Rough figures, taken from calculations and perturbed at random

Task: estimate the approximate hybrid DFT (HSE06) result for a complex of a substitutional Al dopant and a substitutional P dopant in germanium-I.
Answer: binding energy (positive if they attract) (Fermi level at mid-gap) 0.56 eV

Q: What does approximate hybrid DFT (HSE06) give for a complex of a substitutional Al dopant and a substitutional Si dopant in diamond (carbon)?
A: The binding energy (positive if they attract) (Al_C(-1) + Si_C(0) → Al_C–Si_C(-1)) is -3.61 eV.

Task: estimate the approximate hybrid DFT (HSE06) result for a complex of an O self-interstitial and an O self-interstitial in corundum (aluminum(III) oxide).
Answer: binding energy (positive if they attract) (O_i(-2) + O_i(0) → O_i–O_i(-2)) 0.73 eV

Task: estimate the approximate hybrid DFT (HSE06) result for a complex of F incorporated on the O sublattice and Y incorporated on the Hf sublattice in ferroelectric orthorhombic hafnium(IV) oxide (remark: the host may rearrange around Y_Hf(+1)).
Answer: binding energy (positive if they attract) (Fermi level at the host's own trapped hole's level) 0.26 eV

Q: What does approximate hybrid DFT (HSE06) give for a complex of Cu incorporated on the Ga sublattice and Mg incorporated on the Ga sublattice in cubic gallium monoarsenide?
A: The binding energy (positive if they attract) (Cu_Ga(0) + Mg_Ga(-1) → Cu_Ga–Mg_Ga(-1)) is 0.22 eV.

Q: What does approximate hybrid DFT (HSE06) give for C on Ga's site next to Zn on Ga's site in wurtzite GaN in P63mc?
A: The binding energy (positive if they attract) (between neutral defects) is 3.58 eV.

Task: estimate the approximate hybrid DFT (HSE06) result for a complex of Mg incorporated on the Al sublattice and an O vacancy in rhombohedral lanthanum aluminium oxide.
Answer: binding energy (positive if they attract) (Fermi level at the valence band's top) -0.08 eV

Q: What does approximate hybrid DFT (HSE06) give for a complex of Al incorporated on the Sn sublattice and N incorporated on the O sublattice in rutile tin(IV) oxide in P42/mnm, No. 136?
A: The binding energy (positive if they attract) (Fermi level at the conduction band's bottom) is -0.51 eV.

Task: estimate the approximate hybrid DFT (HSE06) result for F on O's site next to N on O's site in wurtzite ZnO in P63mc.
Answer: binding energy (positive if they attract) (F_O(+1) + N_O(-1) → F_O–N_O(0)) 0.23 eV

Task: estimate the approximate hybrid DFT (HSE06) result for a complex of Nb incorporated on the Mo sublattice and H at an interstitial site in molybdenite (moly disulfide) in P63/mmc, No. 194.
Answer: binding energy (positive if they attract) (Fermi level at the valence band's top) 0.55 eV

Task: estimate the approximate hybrid DFT (HSE06) result for N on O's site next to a vacancy of Ga in beta-Ga2O3 in C2/m (remark: N_O–v_Ga can rearrange into a lower defect; v_Ga can rearrange into a lower defect).
Answer: binding energy (positive if they attract) (between neutral defects) 3.28 eV

Task: estimate the approximate hybrid DFT (HSE06) result for a complex of a Si antisite on the Hf site and a Si antisite on the Hf site in zircon-type hafnium(IV) silicate.
Answer: binding energy (positive if they attract) (Si_Hf(-1) + Si_Hf(-1) → Si_Hf–Si_Hf(-2)) 3.78 eV

Q: What does approximate hybrid DFT (HSE06) give for a complex of Al incorporated on the Zr sublattice and Sc incorporated on the Zr sublattice in monoclinic zirconium(IV) oxide?
A: The binding energy (positive if they attract) (Al_Zr(-1) + Sc_Zr(-1) → Al_Zr–Sc_Zr(-2)) is -0.49 eV.

Task: estimate the approximate hybrid DFT (HSE06) result for La on Hf's site next to W on Hf's site in HfZrO4 in Pc (an ordered alloy) (remark: some electrons of La_Hf–W_Hf(-5) may be the host's own; La_Hf–W_Hf(-5) may not be converged; some electrons of W_Hf(-4) may be the host's own).
Answer: binding energy (positive if they attract) (La_Hf(-1) + W_Hf(-4) → La_Hf–W_Hf(-5)) -0.31 eV

Q: What does approximate hybrid DFT (HSE06) give for C on Si's site next to interstitial K in alpha-quartz SiO2 in P3221?
A: The binding energy (positive if they attract) (C_Si(+1) + K_i(+1) → C_Si–K_i(+2)) is 0.32 eV.

Q: What does approximate hybrid DFT (HSE06) give for a complex of H at an interstitial site and H at an interstitial site in rock-salt magnesium monoxide?
A: The binding energy (positive if they attract) (H_i(-1) + H_i(-1) → H_i–H_i(-2)) is -0.1 eV.